Approximate values from a learned model for real and hypothetical materials (not first-principles results):

ML-r2SCAN run on Co5 Mg4 Nb1 in P4/mmm, No. 123 finished: interband ε2 (3 eV) = 14.1
ML-r2SCAN+U+rVV10 run on Cs14 Cu1 Mg1 Mn7 O16 in C2, No. 5 finished: distance to the next conduction band of its spin = 0.28 eV
ML-r2SCAN shifted to the HSE06 gap run on Mo2 O8 Rb1 Tl3 in P63mc, No. 186 finished: refractive index at 589 nm (across c) = 2.09
ML-r2SCAN run on Co13 Pd2 in P-1, No. 2 finished: size of the spin polarisation at Fermi level = 68.0 %
ML-r2SCAN run on Mn2NbPt3 in Pmma finished: mean sound speed = 2.83 km/s
ML-r2SCAN+rVV10 run on P1 Pu1 Sr2 in Cmcm, No. 63 finished: states at Fermi level with spin-orbit coupling = 0.452 per eV per atom
ML-r2SCAN+rVV10 run on B4 Se5 in P-3m1, No. 164 finished: cohesive energy = 4.44 eV/atom
ML-r2SCAN run on Sc2Ga3Sn in P-3m1 finished: states at Fermi level with spin-orbit coupling = 0.410 per eV per atom
ML-r2SCAN run on Ca1 N4 Sc1 Ta2 in I-4m2, No. 119 finished: interband ε2 (0.75 eV) = 17.3
ML-r2SCAN with HSE06 band edges run on O4 Se1 Zn5 in I-4m2, No. 119, Se interstitial (Se_i), in the growth that favours it most (remark: further charges may be stable) finished: formation energy with Fermi level at valence band top (charge +1) = 2.75 eV
ML-r2SCAN run on Cs2 Ge1 I6 O18 in R-3, No. 148 finished: r2SCAN gap without the coupling = 3.77 eV
ML-r2SCAN run on Ag2 Au4 Ga2 Y3 in Immm, No. 71 finished: Poisson ratio = 0.352
ML-r2SCAN shifted to the HSE06 gap run on As1 H4 Nb1 O8 Zn1 in P-1, No. 2 finished: refractive index at 589 nm (along c) = 1.82
ML-r2SCAN with HSE06 band edges run on F2 Zn1 in P43212, No. 96, F-site vacancy (VF), in the growth that favours it most (remark: further charges may be stable) finished: formation energy with Fermi level at valence band top (charge 0) = 1.60 eV
ML-r2SCAN+U run on Ba2VF8 in C2/m finished: Curie Weiss temperature = 0 K
ML-r2SCAN+rVV10 run on Ag1 Ba1 Sb2 in P4/nmm, No. 129 finished: absorption of a small sphere in water (400 to 700 nm) = 24.2 μm²/μm³
ML-r2SCAN run on Ca2 Ge3 O9 Sr1 in P-1, No. 2 finished: transverse sound speed = 3.11 km/s
ML-r2SCAN run on Mg1 Si7 Sn4 in P-1, No. 2 finished: minimum lattice thermal conductivity = 0.738 W/(m K)
ML-r2SCAN+rVV10 run on Sc2Si2O7(110) with a Sr(001) overlayer finished: spacing = 2.05 Å
ML-r2SCAN+rVV10 run on Cu2AlSnTe4 in I-42m finished: permittivity at 633 nm (ε1) = 8.7
ML-r2SCAN run on Al2 Mg2 Sr1 in C2/m, No. 12 finished: reflectance (550 nm) = 60.8 %
ML-r2SCAN+U+rVV10 run on Co1 F6 Sn1 Zn1 in P312, No. 149 finished: magnetisation = 0.258 T
ML-r2SCAN+rVV10 run on Fm-3m ThO2(111) on R-3m B6As(0001) finished: shortest distance across = 1.45 Å
ML-r2SCAN with HSE06 band edges run on Ti3Ga on Ge(110) (remark: this method failed a lab check) finished: hole barrier = 0.15 eV
ML-r2SCAN run on Al1 Au2 Pd1 in P4mm, No. 99 finished: Poisson ratio = 0.399
ML-r2SCAN run on O7 Ta2 Zn2 in P-1, No. 2 finished: distance to the next valence band = 0.042 eV
ML-r2SCAN+U run on Cr2 O5 V1 in I41/amd, No. 141, at 300 K finished: lattice thermal conductivity (c) = 11.9 W/(m K)
ML-r2SCAN+rVV10 run on anti-bixbyite Mg3P2(100)/tetragonal Pt3Ge(101) interface finished: shortest distance across = 2.24 Å
ML-r2SCAN shifted to the HSE06 gap run on Ac3 K4 La1 O8 in R-3m, No. 166 finished: refractive index at 589 nm (across c) = 1.89
ML-r2SCAN run on Sc5 Si6 Y5 in Amm2, No. 38 finished: interband ε2 (2 eV) = 19.1
ML-r2SCAN run on Li8HfAg2Rh in P-1 finished: Debye temperature = 246 K
ML-r2SCAN+U run on La4Mn2Cd3Si2GeO18 in P21/c finished: magnon bandwidth = 11.2 meV